# Predictions of a model fitted to DFT (not calculations)

[ML-RPBE] orthorhombic Ni4Si3Te5 in Pca21, (010) facet: RPBE-calculated sulfur adsorption energy ΔE_S* = 0.5 eV
[ML-r²SCAN] orthorhombic BiSiPtS3 in P212121, (111) facet, from the bulk band edges: E_vac − E_VBM = 5.6 eV
[ML-r²SCAN+rVV10] Fm-3m PbS(110) on P63mc ZnO(0001)A (remark: this method failed a lab check): work of separation (WoS) = 1.3 J/m^2
[ML-r²SCAN+rVV10] rhombohedral Ag2MnV3S8 in R-3c, (0001) facet: γ_surf = 0.6 J/m^2
[ML-r²SCAN+rVV10 with HSE06 band edges] Cu3Au(111)/rock salt-type sodium chloride (001) interface: barrier height ΦBn = 3.2 eV
[ML-r²SCAN] rhombohedral ordered SrZn2As1.75P0.25 in R32, evaluated at temperature T = 300 K: lattice thermal conductivity κ_pure of isotopically pure material = 2.0 W/(m·K)
[an ML model of a learned potential] amorphous Al61Sc20S19 oxide: density = 3.0 g/cm3
[ML-r²SCAN] tetragonal Ag2AlBO4 in I-4, Al–B antisite pair, charge: 0: energy cost of swapping two nearby atoms = 0.2 eV